Properties predicted by machine learning for materials that may not exist (not calculations):

According to ML-DFT-r2SCAN, a RuSb/Si (110) stack, with S segregation has an interfacial energy of -0.17 J m-2.
According to ML-DFT-r2SCAN, melt-quenched amorphous Ge$_{11}$S$_{16}$Se$_{54}$Si$_{19}$ (remark: a learned potential made the glass) has a static dielectric constant of 6.12.
According to ML-r2SCAN+U+rVV10 and HSE06, auric iodide (R$\bar{3}$, rhombohedral) has a static ε$_{r}$ of 12.6.
According to ML-DFT-r2SCAN, the (10$\bar{1}$1) face of MgBe$_{6}$C$_{2}$N$_{2}$ (R3m, rhombohedral) (from the bulk band edges) has an ionization potential of 3.43 eV.
At the ML-DFT-r2SCAN level, SrGa2Pd2O8 (Imm2) shows a predicted band-gap energy of 1.32 eV.
At the ML-DFT-r2SCAN level, gallium orthoniobate (Pm, monoclinic) shows an electronic contribution to the dielectric constant from r2SCAN of 4.53.
According to ML-DFT-r2SCAN, Ta$_{10}$Ti$_{2}$SiN$_{8}$ (Ama2, orthorhombic) has a predicted band-gap energy of 0.00 eV.
According to ML-r2SCAN+rVV10, CuSc$_{2}$S$_{2}$F$_{4}$ (I4$_{1}$/amd, tetragonal) has a predicted band-gap energy of 0.00 eV.
At the ML-DFT-PBEsol level, Hf$_{6}$Zr$_{3}$Sn$_{4}$C$_{6}$ (P$\bar{3}$m1, trigonal) shows a resistivity ρ at 300 K of 16.6 μΩ-cm.
According to ML-DFT-r2SCAN, BAg$_{2}$Mn$_{2}$GaC$_{2}$O$_{12}$ (I4$_{1}$/acd, tetragonal) (temperature: 300) has an isotopically pure average lattice thermal conductivity at room temperature (r2SCAN, BTE) of 2.10 W m⁻¹ K⁻¹.
At the ML-DFT-HSE06 level, Al on Sn's site in BeSnAs2 (I-42d) (remark: further charges may be stable) shows a trap level E$_{t}$ − E$_{v}$ (0/−) of 0.02 eV.
According to ML-DFT-r2SCAN, amorphous Si59C41 at 2.199 g/cm³ (remark: a learned potential made the glass) has a static dielectric constant of 13.7.